At the ML-r2SCAN+rVV10 shifted to the HSE06 gap level, C6H10CuCl [P4_1] shows a refractive index at 589 nm of 1.74.
At the ML-r2SCAN level, Y2Ni3P4 [P-4m2] shows a spin polarisation of current of 14 %.